Surrogate-model predictions

* Al (001) bonded to WSi2 (110): ML-r²SCAN+rVV10 (remark: this method has passed no lab check, and failed one on pairs that react) reversible work per unit area to separate the interface into two free surfaces 2.7 J/m^2
* Fm-3m ThN(100) on Pbcn CaNb2O6(010): ML-r²SCAN+rVV10 (remark: this method failed a lab check: work of separation) work per unit area to separate the interface into two free surfaces 2.2 J/m^2
* rhombohedral Bi3Se4 (0001) grown on cubic Sc3InN (100): ML-r²SCAN+rVV10 work per unit area to separate the interface into two free surfaces 2.7 J/m^2
* tetragonal TiAl (101) grown on monoclinic HfZrO4 (102) [ferroelectric hafnia (210)]: ML-r²SCAN+rVV10 (remark: this method failed a lab check: work of separation) work per unit area to separate the interface into two free surfaces 2 J/m^2
* Pnnm CuSe2(010) on Fm-3m Cu(100): ML-r²SCAN+rVV10 work per unit area to separate the interface into two free surfaces 1.6 J/m^2
* P6/mmm NbB2(0001) on R-3m Sr3V2O8(0001): ML-r²SCAN+rVV10 (remark: this method failed a lab check: work of separation) work per unit area to separate the interface into two free surfaces 1.1 J/m^2
* δ-Ni2Si (100) grown on tetragonal Ti3Ge (110): ML-r²SCAN+rVV10 work per unit area to separate the interface into two free surfaces 4 J/m^2
* cubic PbSe (100) grown on monoclinic MgWO4 (010): ML-r²SCAN+rVV10 work per unit area to separate the interface into two free surfaces 0.4 J/m^2